Surrogate-model predictions

Crystal  Method  Work of separation [J/m²]
I4/mcm Ta2Si(112) on Fm-3m Au(111)  estimated r2SCAN+rVV10  3.27